Surrogate-model predictions

- MgO (space group Fm-3m), nearest-neighbour pair of the Be_Mg substitutional defect and Zn occupying one Mg site: ML-HSE06 (remark: shallow levels aren't counted) (+1/0) level measured from the valence band maximum 1.11 eV